A fitted model's guesses for materials that may not exist

- In2Pd2Y3 (space group Cmmm), neutral In vacancy, In-rich: ML-r2SCAN meta-GGA formation energy 2.06 eV
- FrPuF6 (space group R-3): ML-r2SCAN meta-GGA mean electron effective mass 39 electron masses